Values estimated by a neural network (not calculations).

According to ML-r²SCAN, Li3CaSbO5 in P-1 (at 300 K) has a 90% thermal conductivity accumulation frequency of 232 1/cm.
According to ML-r²SCAN, Y3PdGe12 in P4/mmm has a reflectivity at 450 nm of 69.2 %.
According to ML-r²SCAN, against HSE06's band edges, a Zr interstitial in ordered CuAlTe0.5S1.5 in C2 has a depth of the defect's deepest level from the nearer band edge of 1.06 eV.
According to ML-r²SCAN+rVV10 and r²SCAN, ordered Mg0.25Hg0.5Zn0.25S in I-42m has a largest shear component of the piezoelectric strain tensor of 19.9 pC/N.